Predictions of a model fitted to DFT:

Q: What does ML-hybrid DFT (HSE06) give for a-Ge21As33Te46 (remark: a learned potential made the glass)?
A: The predicted electronic band gap ignoring tail states is 1.4 eV.

Q: What does an ML model of the study of adsorption in HSE06+D4 (starting from r2SCAN's structures) give for the (103) surface of Y5Ni2Bi (I4/mcm)?
A: The OH adsorption energy (HSE06+D4) is -2.8 eV.